# ML estimates for possibly hypothetical materials (not calculations)

Within ML-r2SCAN+rVV10, ordered Cs0.5K0.5I (#123) is found to have a shear modulus of 6.6 GPa.
Within ML-r2SCAN+rVV10 with HSE06 band edges, Ru5Si3(100)/ScTaO4(010) (remark: this method failed a lab check) is found to have an n-type barrier height of 1.68 eV.
Within ML-r²SCAN, a F6ScTl3(01-12) slab (#148) is found to have an ionization potential (IP) of 6.14 eV.
Within ML-r2SCAN+U, HLiMo2O4 (#8) (remark: without LO-TO splitting) is found to have a highest optical phonon frequency at Γ of 2085 cm^-1.